Estimates for ideal, clean interfaces

{"compound": "Fe(110) on Ca-ended CaTiO3(010) (orthorhombic perovskite structure)", "method": "estimated r2SCAN+rVV10", "remark": "this method failed a lab check: a work of adhesion's change between two substrates", "reversible work per unit area to separate the interface into two free surfaces [J m-2]": 1.4}
{"compound": "Au(100)/Ag2BaSnSe4(001) interface", "method": "estimated r2SCAN+rVV10", "remark": "this method failed a lab check: work of separation", "work per unit area to separate the interface into two free surfaces [J m-2]": 0.9}
{"compound": "MgAg(100)/Hf2Si(101) interface", "method": "estimated r2SCAN+rVV10", "work per unit area to separate the interface into two free surfaces [J m-2]": 2.6}
{"compound": "HoMg(100)/TaN(10-11) [P-62m] interface", "method": "estimated r2SCAN+rVV10", "work per unit area to separate the interface into two free surfaces [J m-2]": 3.3}
{"compound": "VTc(111)/Ag2O3(110) interface", "method": "estimated r2SCAN+rVV10", "remark": "this method failed a lab check: work of separation", "work per unit area to separate the interface into two free surfaces [J m-2]": 7.7}
{"compound": "CaAg(001)/Pd3Te2(010) interface", "method": "estimated r2SCAN+rVV10", "work per unit area to separate the interface into two free surfaces [J m-2]": 2.1}
{"compound": "Im-3m Nb(110) on I41md NbP(001)", "method": "estimated r2SCAN+rVV10", "work per unit area to separate the interface into two free surfaces [J m-2]": 4.6}
{"compound": "ScSi(010)/ZrSiO4(100) interface", "method": "estimated r2SCAN+rVV10", "remark": "this method failed a lab check: work of separation", "work per unit area to separate the interface into two free surfaces [J m-2]": 1}